# Values estimated by a neural network for possibly hypothetical materials (not first-principles results)

* AuPdFe4ZnBe [P4/mmm], (210) slab: ML-BEEF-vdW, on RPBE's structures O adsorption energy (BEEF-vdW) -1.06 eV
* crystalline MoBe/hafnium oxide: ML-DFT-r2SCAN (remark: a learned potential made the glass) unrelaxed W_sep 2.70 J m⁻²
* vanadium aluminum carbide (10-10)/lead zirconate (100) interface: ML-r2SCAN+rVV10 (remark: this method failed a lab check) work of separation 0.95 J m⁻²
* ordered MgTe0.75Se0.25 [Pm]: ML-r2SCAN+rVV10 estimated bandgap 2.83 eV
* Ti6V4GeC6As [Pmm2]: ML-DFT-r2SCAN shear modulus 143 GPa
* PaLaC2 [R-3m]: ML-DFT-HSE06 estimated bandgap 0.00 eV
* PtLa4O8 [Cmmm]: ML-r2SCAN+U electron band mass 1.94 m0
* BaSiP2O8 [C2/m]: ML-DFT-r2SCAN bulk elastic modulus 88 GPa
* Mg3Zn4Fe6GeW18 [P4/mmm]: ML-DFT-r2SCAN shear modulus 92 GPa
* Ce2NiRu3Pd4 [P-4m2]: ML-DFT-r2SCAN shear modulus 43.4 GPa
* Zn7Ca40GeN32 [Imm2], (011) slab: ML-DFT-r2SCAN ionization energy 2.50 eV
* Cs4As2O5 [Cm]: ML-DFT-r2SCAN electron band mass 1.57 m0
* AlGa2N3 [Cmc21], neutral nitrogen-site vacancy, in the nitrogen-rich limit: ML-DFT-r2SCAN defect formation energy 4.58 eV
* CaCN2 [R-3m]: ML-DFT-r2SCAN ΔH_f -1.03 eV per atom
* CsSbTe [Pca21], at T = 300 K: ML-DFT-r2SCAN lattice thermal conductivity without isotope scattering 0.283 W m-1 K-1
* double-layer NbNi2Te2: ML-r2SCAN+rVV10 (remark: this method failed a lab check) work of separation 0.376 J m⁻²